Machine-learning estimates (not first-principles results):

We ran ML-r2SCAN on crystalline W$_{3}$GaN$_{4}$ on an a-HfO$_{2}$ substrate (remark: a learned potential made the glass; this method failed a lab check) and found that its metal gate effective work function is 4.4 eV.

We ran ML-r2SCAN on Sn$_{3}$Ir on an a-HfSiO$_{4}$ substrate (remark: a learned potential made the glass; this method failed a lab check) and found that its metal gate effective work function is 4.4 eV.

We ran ML-r2SCAN on crystalline Nb$_{3}$Zr on an a-Al$_{2}$O$_{3}$ substrate, with 4.5 interfacial O atoms per nm² (remark: a learned potential made the glass; this method failed a lab check) and found that its metal gate effective work function is 3.9 eV.

We ran ML-r2SCAN on Hf3Be on amorphous Al2O3 with 2 O/nm² between them (remark: a learned potential made the glass; this method failed a lab check) and found that its metal gate effective work function is 3.6 eV.

When largely disordered BeZn on an a-HfO$_{2}$ substrate, with 4.5 interfacial O atoms per nm² is calculated with ML-r2SCAN (remark: a learned potential made the glass; this method failed a lab check), the metal gate effective work function is 3.7 eV.

When Cd$_{3}$Ta on an a-ZrO$_{2}$ substrate, with 4.5 interfacial O atoms per nm² is calculated with ML-r2SCAN (remark: a learned potential made the glass; this method failed a lab check), the metal gate effective work function is 4.3 eV.

When Ir$_{3}$Ta on an a-SiO$_{2}$ substrate is calculated with ML-r2SCAN (remark: a learned potential made the glass; this method failed a lab check), the metal gate effective work function is 4.6 eV.

We ran ML-r2SCAN on La$_{3}$Ru on an a-ZrO$_{2}$ substrate (remark: a learned potential made the glass; this method failed a lab check) and found that its metal gate effective work function is 3.6 eV.

When crystalline YZrN$_{2}$ on an a-ZrO$_{2}$ substrate is calculated with ML-r2SCAN (remark: a learned potential made the glass; this method failed a lab check), the metal gate effective work function is 3.4 eV.

We ran ML-r2SCAN on Mo$_{3}$Y on an a-HfO$_{2}$ substrate (remark: a learned potential made the glass; this method failed a lab check) and found that its metal gate effective work function is 3.4 eV.

We ran ML-r2SCAN on TiSi on amorphous HfO2 (remark: a learned potential made the glass; this method failed a lab check) and found that its metal gate effective work function is 3.7 eV.

We ran ML-r2SCAN on Ta$_{3}$Ru on an a-ZrO$_{2}$ substrate (remark: a learned potential made the glass; this method failed a lab check) and found that its metal gate effective work function is 4.0 eV.

When crystalline MoNb on an a-HfSiO$_{4}$ substrate, with 7 interfacial O atoms per nm² is calculated with ML-r2SCAN (remark: a learned potential made the glass; this method failed a lab check), the metal gate effective work function is 4.6 eV.

When CdNi on an a-SiO$_{2}$ substrate is calculated with ML-r2SCAN (remark: a learned potential made the glass; this method failed a lab check), the metal gate effective work function is 3.8 eV.

When crystalline RuBaN$_{2}$ on an a-HfO$_{2}$ substrate is calculated with ML-r2SCAN (remark: a learned potential made the glass; this method failed a lab check), the metal gate effective work function is 3.7 eV.

When Cd$_{3}$Os on an a-ZrO$_{2}$ substrate is calculated with ML-r2SCAN (remark: a learned potential made the glass; this method failed a lab check), the metal gate effective work function is 3.9 eV.